Estimated by a model fitted to DFT

| compound | method | remark | work of separation [J/m²] |
|---|---|---|---|
| LaCu2(10-11) [P6/mmm]/HfSiO4(101) [I41/amd] stack | ML-predicted r²SCAN+rVV10 | this method failed a lab check: work of separation | 2 |
| Pt(111) [Fm-3m]/SrN2O6(111) [Pa-3] stack | ML-predicted r²SCAN+rVV10 | this method failed a lab check: work of separation | 0.46 |